Output of a DFT surrogate for materials that may not exist.

BiAsTeO₆ (I4mm, #107) was studied in ML-r²SCAN shifted to the HSE06 gap, where its birefringence at 589 nm equals 0.13.
Within ML-r²SCAN shifted to the HSE06 gap, La₃InO₆ (R-3, #148) is found to have a birefringence at 589 nm of 0.021.
Within ML-r²SCAN+U shifted to the HSE06 gap, MgNiZrO(PO4)2 (Pnma) is found to have a birefringence at 589 nm of 0.04.
Within ML-r²SCAN shifted to the HSE06 gap, Lu₂Ti₇Zn₁₇PbO₃₆ (P2₁/m, #11) is found to have a birefringence at 589 nm of 0.04.
GeMo₂Se₂S₄ (P3m1, #156) was studied in ML-r²SCAN+rVV10 shifted to the HSE06 gap, where its birefringence at 589 nm equals 1.2.
BiB₃O₆ (bismuth triborate) (Pca2₁, #29) was studied in ML-r²SCAN+U, where its birefringence at 589 nm equals 0.04.
La₄N₂SeO₂ (C2/m, #12) was studied in ML-r²SCAN+rVV10 shifted to the HSE06 gap, where its birefringence at 589 nm equals 0.15.
Within ML-r²SCAN shifted to the HSE06 gap, Mo₂Ni₃O₈ (C2/m, #12) is found to have a birefringence at 589 nm of 0.3.
KEuCr₂O₈ (P-3m1, #164) was studied in ML-r²SCAN shifted to the HSE06 gap, where its birefringence at 589 nm equals 0.03.
Within ML-r²SCAN+rVV10 shifted to the HSE06 gap, Y₂SbAsH₄Br₈ (C2/c, #15) is found to have a birefringence at 589 nm of 0.13.
Within ML-r²SCAN+rVV10 shifted to the HSE06 gap, C16H15BrN4O2 (P-1) is found to have a birefringence at 589 nm of 0.6.
K₂WTe₄O₁₂ (I222, #23) was studied in ML-r²SCAN shifted to the HSE06 gap, where its birefringence at 589 nm equals 0.09.
Within ML-r²SCAN+U shifted to the HSE06 gap, AmYO₃ (Pnma, #62) is found to have a birefringence at 589 nm of 0.06.
SbAsO₃ (P2₁/c, #14) was studied in an ML model of an independent-particle absorption spectrum (r²SCAN, shifted to HSE06's gap), where its birefringence at 589 nm equals 0.09.
HgMnTe₂ (P-4m2, #115) was studied in ML-r²SCAN+rVV10 shifted to the HSE06 gap, where its birefringence at 589 nm equals 0.06.
Within ML-r²SCAN shifted to the HSE06 gap, Sr₂Bi₂Sn₄O₁₃ (P-1, #2) is found to have a birefringence at 589 nm of 0.04.
CsLuO₂ (Cmc2₁, #36) was studied in ML-r²SCAN shifted to the HSE06 gap, where its birefringence at 589 nm equals 0.04.
FrTl₃Cr₆Co₂F₂₄ (Imma, #74) was studied in ML-r²SCAN+U shifted to the HSE06 gap, where its birefringence at 589 nm equals 0.020.
K₂BiMoO₄(PO₄) (Ibca, #73) was studied in ML-r²SCAN shifted to the HSE06 gap + SOC, where its birefringence at 589 nm equals 0.04.
Within ML-r²SCAN shifted to the HSE06 gap, NaYb(BF₄)₄ (C2/c, #15) is found to have a birefringence at 589 nm of 0.007.
Within ML-r²SCAN+rVV10 shifted to the HSE06 gap, AgAlSnTe₄ (I-4, #82) is found to have a birefringence at 589 nm of 0.13.
Within ML-r²SCAN shifted to the HSE06 gap, NaHF₂ (sodium bifluoride) (Pnnm, #58) is found to have a birefringence at 589 nm of 0.04.
Within ML-r²SCAN+U shifted to the HSE06 gap, SrMnLa2Se6 (C2/c) is found to have a birefringence at 589 nm of 0.4.
Within ML-r²SCAN+rVV10 shifted to the HSE06 gap, Be₄GeI₄ (P4₂/nnm, #134) is found to have a birefringence at 589 nm of 0.12.
Within ML-r²SCAN+rVV10 shifted to the HSE06 gap, SbAlSe₃ (Ama2, #40) is found to have a birefringence at 589 nm of 0.5.
Within ML-r²SCAN+rVV10 shifted to the HSE06 gap, K₂YSbSe₄ (P2/m, #10) is found to have a birefringence at 589 nm of 0.7.
ErSbO₃ (Pnma, #62) was studied in ML-r²SCAN+U shifted to the HSE06 gap, where its birefringence at 589 nm equals 0.09.
Within ML-r²SCAN shifted to the HSE06 gap, Hf₂Ir₂AlAs (I-42d, #122) is found to have a birefringence at 589 nm of 0.15.
K₂Tl₂CdH₆ (Cmmm, #65) was studied in ML-r²SCAN+rVV10 shifted to the HSE06 gap, where its birefringence at 589 nm equals 0.19.
K2CoP4O12 (Cc) was studied in ML-r²SCAN+U shifted to the HSE06 gap, where its birefringence at 589 nm equals 0.017.
Within ML-r²SCAN+rVV10 shifted to the HSE06 gap, C₁₆H₁₁ReOSe (P-1, #2) is found to have a birefringence at 589 nm of 0.3.
Na₄HgBr₆ (R3m, #160) was studied in ML-r²SCAN+rVV10 shifted to the HSE06 gap, where its birefringence at 589 nm equals 0.018.